A fitted model's guesses for real and hypothetical materials (not calculations).

ML-r2SCAN+rVV10 with HSE06 band edges gives Na2Se(111) grown on Ag2BaGeS4(001) a ΔE_v (Na2Se relative to Ag2BaGeS4) of -0.17 eV.

ML-r2SCAN predicts that Ta3BN (Pm-3m) has an average linear thermal expansion coefficient at 300 K of 5.7 10⁻⁶/K.

ML-r2SCAN predicts that a neutral missing Se atom in Zn2OSe (P3) (Se-rich regime) has a defect formation energy of 2.90 eV.

ML-r2SCAN predicts that amorphous Al54Si46 oxynitride with 61% N (remark: a learned potential made the glass) has a static relative permittivity of 8.9.

ML-r2SCAN predicts that Mn2Ni9Zn (P4/mmm) has a bulk modulus B_0 of 189 GPa.

ML-r2SCAN+U gives GaScO3 (Pmmn) (at a temperature of 300 K) a κ_lat without phonon-isotope scattering of 11.8 W/m·K.

ML-r2SCAN+U predicts that NiIrF6 (R-3) has a hole mass of 9.8 m0.

an ML model of the study of a defect (r2SCAN, against HSE06's band edges) predicts that an interstitial H atom in gallium monoarsenide (F-43m) (remark: further charges may be stable) has an E_form (mid-gap Fermi level, growth conditions favoring the defect) of 2.21 eV.

ML-r2SCAN gives BaCa3Sn2O8 (Cm) a hole mass of 3.3 m0.

ML-RPBE predicts that a (110) slab of FeCo3Ir2Pt4 (P4mm) has a DFT (RPBE) adsorption energy for H* of -0.46 eV.

ML-HSE06+SOC gives the interface of Al0.4375Ga0.5625P0.6875Sb0.3125 with Al0.5Ga0.5As0.6875Sb0.3125 on a (110) GaAs substrate (remark: this method failed a lab check) a ΔE_c (Al0.5Ga0.5As0.6875Sb0.3125 relative to Al0.4375Ga0.5625P0.6875Sb0.3125) of 0.03 eV.

ML-r2SCAN gives ScPd5As (P4/mmm) a ΔE_f of -0.72 eV per atom.

ML-r2SCAN, without spin-orbit coupling, over all directions gives Na3Sr2HgH6F3 (Cm) an electron band mass of 0.70 m0.

ML-r2SCAN predicts that a NiGe/AlN(0001) stack has an energy per unit interface area of 2.17 J/m2.

ML-r2SCAN predicts that a TiCu2Al/ZnTe(001) stack has an energy per unit interface area of 0.97 J/m2.

ML-r2SCAN gives K3Al9S10O5 (C2) a high-frequency dielectric constant ε_∞ of 3.27.

ML-r2SCAN gives CuTaS2 (P63/mmc) an ω_p of 0.55 eV.

ML-r2SCAN+rVV10 predicts that Sr4Ga (Cmce) has an ω_p of 1.89 eV.

ML-r2SCAN gives PrMg4As12 (Im-3) a ΔE_f of -0.42 eV per atom.

ML-r2SCAN predicts that a (10-10) slab of MgFe3Sn2Se3S3 (P3m1) has an E_surf of 0.41 J/m2.

ML-r2SCAN predicts that Zn-Si-Al-Ti-O glass (cation ratio Zn:Si:Al:Ti = 36:35:16:13) (remark: a learned potential made the glass) has a static relative permittivity of 9.0.

ML-r2SCAN with hybrid band edges gives the Pr0.8Ta0.2O2.1–GaN interface (remark: a learned potential made the glass; this method failed a lab check; 4f levels left out) a conduction-edge offset (Pr0.8Ta0.2O2.1 relative to GaN) of 1.79 eV.

ML-HSE06 predicts that the (10-10) surface of NaBeP (P-6m2) (from the bulk band edges) has an ionization potential (IP) of 3.33 eV.

ML-r2SCANh predicts that Li2CeTe3 (C2/m) (remark: without LO-TO splitting) has an ω_max(Γ) of 243 cm^-1.

ML-HSE06 gives C18H15NiNO3 (P-1) an estimated E_g of 3.18 eV.

ML-r2SCAN predicts that the (100) surface of Ba4As (Fdd2) has an E_surf of 0.29 J/m2.

ML-r2SCAN gives BaS7 (C2) a ΔE_f of -0.55 eV per atom.

ML-r2SCAN gives Mn2CrVSe6 (R3) a shear modulus of 34.4 GPa.

ML-r2SCAN predicts that the crystalline Ni3Ti/HfO2 interface, interfacial oxygen 4.5 nm⁻² (remark: a learned potential made the glass; this method failed a lab check) has an effective work function of the metal on the dielectric of 4.32 eV.

ML-r2SCAN with HSE06's shift predicts that lead-tin-tellurium-selenium glass (21 at.% Pb, 12 at.% Sn, 35 at.% Te and 32 at.% Se) (remark: a learned potential made the glass; this method failed a lab check) has an estimated Tauc optical gap of 0.72 eV.

ML-r2SCAN predicts that a (110) slab of Na3Sr2TaO6 (C2/c) has an ionization potential (IP) of 3.61 eV.

ML-RPBE predicts that a (310) slab of SrCu2Ge3 (C2/m) has a DFT (RPBE) adsorption energy for Cl* of -1.46 eV.